Estimated by a model fitted to DFT

Task: estimate the ML-HSE06 result for a nearest-neighbor pair of Ti in place of one Hf atom and a Ta_Hf substitution in HfO2 (Pca21).
Answer: binding energy (positive if they attract) (between neutral defects) 1.26 eV